# Learned estimates of DFT results

Crystal & Symmetry & System & Method & Remark & Result \\
\hline
ZnTe & P63mc, No. 186 & neodymium incorporated on the zinc sublattice, at the allowed chemical potentials that minimize its formation energy & ML-r2SCAN+rVV10 with HSE06 band edges & further charges may be stable & formation energy with the Fermi level at midgap 1.89 eV \\
Fm-3m Mg2Si(110) on R-3m GeSb2Te4(0001) & - & - & ML-r2SCAN+rVV10 with HSE06 band edges & - & valence band offset Ev(Mg2Si) − Ev(GeSb2Te4) 0.24 eV \\
PaAlVS2Cl10 & P21212, No. 18 & - & ML-DFT (r2SCAN) & - & predicted electronic band gap 1.22 eV \\
BaHf63 & Fmm2, No. 42 & - & ML-DFT (r2SCAN) & - & G-modulus 58 GPa \\
Rb4Ta2S11 & Pca21, No. 29 & - & ML-r2SCAN+rVV10 & - & bulk modulus B0 18.1 GPa \\
CaO2H2 (0001) [P-3m1]/Si (100) [Fd-3m] junction, fit 2 & - & - & ML-r2SCAN+rVV10 with HSE06 band edges & - & valence band offset Ev(CaO2H2) − Ev(Si) -1.15 eV \\
Mg2ZnS3 & Cc, No. 9 & - & ML-r2SCAN+rVV10 & without LO-TO splitting & ω_max(Γ) 361 cm⁻¹ \\
NiHf11O24 & P2, No. 3 & (11-1)-oriented surface, from the bulk band edges & ML-DFT (r2SCAN) & - & valence band maximum below the vacuum level 6.94 eV \\
amorphous Mo47Lu43Al10 oxide & - & - & ML-r2SCAN+rVV10 & a learned potential made the glass & density 6.59 g/cm³ \\
HfFeRuSi & P-31m, No. 162 & - & ML-rev-vdW-DF2 & - & formation enthalpy -0.65 eV atom⁻¹ \\
Ga4GeTe3 & Pm-3m, No. 221 & - & ML-r2SCAN+rVV10 & - & bulk modulus B0 58 GPa \\
TiO2 (100) [P42/mnm]/MgGeP2 (001) [I-42d] junction & - & - & ML-r2SCAN+rVV10 with HSE06 band edges & - & valence band offset Ev(TiO2) − Ev(MgGeP2) -2.23 eV \\
Rb2ScAl9C2Se12 & P-4m2, No. 115 & boron incorporated on the carbon sublattice & an ML model of the study of a defect (r2SCAN, against HSE06's band edges, with one trapped carrier's self-interaction removed) & further charges may be stable & defect formation enthalpy at mid-gap EF under the growth conditions most favourable to the defect 0.86 eV \\
Ag2HgSiS2Se2 & Fmm2, No. 42 & - & ML-r2SCAN+rVV10 & - & formation enthalpy -0.34 eV atom⁻¹ \\
monolayer HfSe2 on a Zn (10-10) electrode & - & - & ML-r2SCAN+rVV10 with HSE06 band edges & this method failed a lab check & Ec − EF at the interface 0.24 eV \\
MnB & I41/amd, No. 141 & (001)-oriented surface & ML-DFT-PBEsol & - & workfunction 4.47 eV \\
Sr2Sn & Pnma, No. 62 & yttrium incorporated on the strontium sublattice & ML-hybrid DFT (HSE06) & further charges may be stable & (+/0) level relative to the valence band maximum 0.59 eV \\
Sc7Ag3Ru6Pt5Rh & P4/mmm, No. 123 & - & ML-DFT (r2SCAN) & - & unscreened plasma frequency 4.15 eV \\
Cu3VTe4 & P-43m, No. 215 & silicon incorporated on the vanadium sublattice, at the allowed chemical potentials that minimize its formation energy & ML-r2SCAN+rVV10 with HSE06 band edges & further charges may be stable & formation energy with the Fermi level at midgap 0.85 eV \\
PdCu3 contact on c-BN (110) & - & - & ML-r2SCAN with HSE06 band edges & this method failed a lab check & Ec − EF at the interface 2.80 eV \\
Ga17Ge3Se80 glass & - & - & ML-r2SCAN with HSE06's shift & a learned potential made the glass; this method failed a lab check & predicted Tauc optical gap 1.36 eV \\
monolayer SnO on a NiSi2 (111) electrode & - & - & ML-r2SCAN+rVV10 & - & work per unit area to rigidly separate the interface 0.86 J/m² \\
Rb3Na3Al2S6 & C2/m & (20-1) surface & ML-DFT (r2SCAN) & - & valence band maximum below the vacuum level 3.94 eV \\
β-Al0.5In0.25Ga1.25O3/β-AlGaO3 heterojunction on β-Al0.25Ga1.75O3(001) & - & - & an ML model of a dielectric-dependent hybrid + spin-orbit coupling & this method failed a lab check & conduction band offset Ec(β-AlGaO3) − Ec(β-Al0.5In0.25Ga1.25O3) 0.74 eV \\
amorphous Zn76Al24 oxide & - & - & ML-DFT (r2SCAN) & a learned potential made the glass & ε(0) 11.0 \\
InBSe5 & Cc, No. 9 & - & ML-DFT (r2SCAN) & - & predicted electronic band gap 1.49 eV \\
AgHgScS3 & C2221, No. 20 & temperature: 300 & ML-DFT (r2SCAN) & - & direction-averaged phonon thermal conductivity of the isotopically pure crystal at 300 K from the Boltzmann transport equation with r2SCAN 0.55 W/(m·K) \\
ZrRh2Pt & P4/mmm, No. 123 & - & ML-DFT (r2SCAN) & - & bulk modulus B0 239 GPa \\
AlAsP (68.75% P)/InAlP (50% In) heterojunction on Ge(110) & - & - & ML-HSE06 + spin-orbit coupling & this method failed a lab check & conduction band offset Ec(In0.5Al0.5P) − Ec(AlAs0.3125P0.6875) 0.20 eV \\
BaLaCrO4 & Imm2, No. 44 & - & ML-r2SCAN+U and HSE06 & - & total (electronic + ionic) dielectric constant 21.7 \\
58.7In2O3–41.3BaO glass (mol%) & - & - & ML-r2SCAN+rVV10 & a learned potential made the glass & formation energy relative to the pure elements -2.04 eV atom⁻¹ \\
ScSbO3S & P-1, No. 2 & zirconium incorporated on the scandium sublattice & ML-hybrid DFT (HSE06) & further charges may be stable & (+/0) level relative to the valence band maximum 2.66 eV \\